Estimates from a network trained on simulations for materials that may not exist (not simulated directly)

Crystal	Method	Remark	Electron injection barrier [eV]
Pm-3m SrHg(111) on R-3 MgPSe3(0001)	ML-r²SCAN+rVV10 with HSE06 band edges	this method failed a lab check	0.88